Estimated by a model fitted to DFT

Compound; Theory; W_sep [J/m2]
hexagonal Nb₃Se₄(112̄0) covered by rhombohedral Pt₂Te₃(0001); surrogate r2SCAN+rVV10; 0.3
monoclinic ScTaO₄(010) covered by cubic TbN(100); surrogate r2SCAN+rVV10; 1.7